compound	symmetry	method	ε2 at 0.5 eV excluding the intraband (Drude) term
Ce6Hf2Mo3CS4	P3m1	ML-r²SCAN	53
CeZr3AlAs2P	R-3	ML-r²SCAN	45.1
Er3Cu3Ga8	Immm	ML-r²SCAN	56
Ba2Sc	I4/mmm	ML-r²SCAN	41.2
PdGa3Sn	P21/m	ML-r²SCAN	114
La6Si2SbTe3	C2/m	ML-r2SCAN+rVV10	0.70
Ti2Rh3Ga	P-3m1	ML-r²SCAN	57
Sr2Sn5Ca5	Pmmm	ML-r²SCAN	12.9
CaIr3Ga4	P4/mmm	ML-r²SCAN	67
Sr4LaTa3Se12	Im-3m	ML-r²SCAN	7.0
TiMn18Al18Pd2	P63/m	ML-r²SCAN	77
Ag2MgSbSe4	Fm-3m	ML-r2SCAN+rVV10	12.5
Sr3Ca6Ni4Bi15Ir12	R3	ML-r²SCAN	52
Sc2Ni5Pt5	C2/m	ML-r²SCAN	91
LiFe6Ni16C13	R-3m	ML-r²SCAN	62
Ho2CuSi2	P63/mmc	ML-r²SCAN	28.3
La7BiS5	Cmcm	ML-r2SCAN+rVV10	75
Y2ZrRu	Imm2	ML-r²SCAN	50
LaIrON	P4/nmm	ML-r²SCAN	4.9
Ca2Ru2Ti	Cmce	ML-r²SCAN	38.4
MgCoRhSi	F-43m	ML-r²SCAN	24.7
Y3ZnGaAu6	F-43m	ML-r²SCAN	100
La3Zn4GaPt5Au9	Cm	ML-r²SCAN	93
Cr2RhPt	Pmmm	ML-r²SCAN	78
LaPtIrSe2	I-4m2	ML-r²SCAN	20.2
La8Bi4AsS3	Amm2	ML-r2SCAN+rVV10	13.5
La4TcZn2	R-3m	ML-r²SCAN	75
Ho2PdBi2	P63/mmc	ML-r²SCAN	13.2
BaCaLa2Ir	P4/mmm	ML-r²SCAN	45.5
Sr2Pt4In3P	P-4m2	ML-r²SCAN	69
YBaAl6	P4/mmm	ML-r²SCAN	41.1
MgPd4InGa2	P4/mmm	ML-r²SCAN	30.6